# Machine-learning estimates (not simulated directly)

[ML-GGA-PBEsol] C2 S2 Tm1 in P4/mbm, #127: electron-phonon resistivity at 300 K = 43 μΩ cm
[ML-GGA-PBEsol] Sb1 Se1 in Fm-3m, #225: electron-phonon resistivity at 300 K = 16 μΩ cm
[ML-r²SCAN] Ag1 Sc5 in C2/m, #12: electron-phonon resistivity at 300 K = 81 μΩ cm
[ML-PBEsol + SOC] HfHg3 in Pm-3m: electron-phonon resistivity at 300 K = 36 μΩ cm
[ML-r²SCAN] Ge1 Ni5 in Cmme, #67: electron-phonon resistivity at 300 K = 18 μΩ cm
[ML-r²SCAN] Cu1 Zn2 Zr1 in F-43m, #216: electron-phonon resistivity at 300 K = 17 μΩ cm
[ML-r²SCAN] Al2 C3 V4 Zn2 in R3m, #160: electron-phonon resistivity at 300 K = 34 μΩ cm
[ML-PBEsol + SOC] Au1 Sb1 Y1 in P6_3mc, #186: electron-phonon resistivity at 300 K = 75 μΩ cm
[ML-r²SCAN] ZrBeAg in P6222: electron-phonon resistivity at 300 K = 63 μΩ cm
[ML-GGA-PBEsol] Au4 Mn1 Nb8 Zn1 in P6_3mc, #186: electron-phonon resistivity at 300 K = 119 μΩ cm
[ML-r²SCAN] Al1 Ir1 Pt1 Sc1 in F-43m, #216: electron-phonon resistivity at 300 K = 18 μΩ cm
[ML-r²SCAN] C3 Sc1 U2 in Immm, #71: electron-phonon resistivity at 300 K = 63 μΩ cm
[ML-GGA-PBEsol] Hf5 Mg11 Si5 Y2 in P4mm, #99: electron-phonon resistivity at 300 K = 28 μΩ cm
[ML-r²SCAN] As1 Cs3 Tb1 in P-62c, #190: electron-phonon resistivity at 300 K = 53 μΩ cm
[ML-r²SCAN] Y4Ir7Ge6 in Im-3m: electron-phonon resistivity at 300 K = 43 μΩ cm
[ML-r²SCAN] Mo5 Si2 in P2, #3: electron-phonon resistivity at 300 K = 63 μΩ cm
[ML-r²SCAN] PdAg3 in I4/mmm: electron-phonon resistivity at 300 K = 2.1 μΩ cm
[ML-r²SCAN] Ca2 Hf1 P4 Y1 in P2/m, #10: electron-phonon resistivity at 300 K = 36 μΩ cm
[ML-PBEsol + SOC] Bi2 Cu1 Sr1 in P4bm, #100: electron-phonon resistivity at 300 K = 40 μΩ cm
[ML-GGA-PBEsol] TaNbCr2N4 in R-3m: electron-phonon resistivity at 300 K = 51 μΩ cm
[ML-r²SCAN] Ca2 Cr8 Ir1 S21 Y6 in P2/m, #10: electron-phonon resistivity at 300 K = 159 μΩ cm
[ML-r²SCAN] HoZrV9Cr21Pt2 in Cmcm: electron-phonon resistivity at 300 K = 57 μΩ cm
[ML-r²SCAN] Hf2 Nb2 Si3 Ti2 in P2/m, #10: electron-phonon resistivity at 300 K = 46 μΩ cm
[ML-r²SCAN] Ir5 Zn1 in P4/mmm, #123: electron-phonon resistivity at 300 K = 13 μΩ cm